Estimates for ideal, clean interfaces

hexagonal Ti5Si3(10-10) with a tetragonal CuMnAs(001) overlayer by surrogate r2SCAN+rVV10 → work of separation 3.73 J/m²
cubic MgPd(110) with a cubic MgAu(111) overlayer by surrogate r2SCAN+rVV10 → work of separation 2.1 J/m²
Fm-3m Co2FeAl(100) on R-3c LaCuO3(01-12) by surrogate r2SCAN+rVV10 → work of separation 5.02 J/m²
trigonal AgScSe2(10-10) with a cubic Ge(111) overlayer by surrogate r2SCAN+rVV10 → work of separation 1.51 J/m²
tetragonal AlGaAs2(100) [zincblende (110)] with a tetragonal TaAs(103) overlayer by surrogate r2SCAN+rVV10 (remark: this method failed a lab check: work of separation) → work of separation 0.89 J/m²
P63/mmc WSe2(0001) on Fm-3m AgCl(100) by surrogate r2SCAN+rVV10 → work of separation 0.43 J/m²
cubic TmAu(100) with a rock-salt ThP(100) overlayer by surrogate r2SCAN+rVV10 → work of separation 2.02 J/m²
hexagonal Hf(10-11) with a tetragonal Zr3Te(101) overlayer by surrogate r2SCAN+rVV10 → work of separation 2.93 J/m²